Rough figures, taken from calculations and perturbed at random

approximate r²SCAN predicts that interstitial Pt (Pt_i) diffusion in GeO2 (P3121) (α-quartz, q = 0) has a migration barrier along [0 0 1] of 0.93 eV. approximate r²SCAN gives interstitial O (O_i) diffusion in SiC (F-43m) (3C, q = 0) (remark: r2SCAN's barrier changed by +0.33 eV from the smaller supercell to the larger, so it may not be converged in the cell's size) a migration barrier for 3D percolation of 2.24 eV.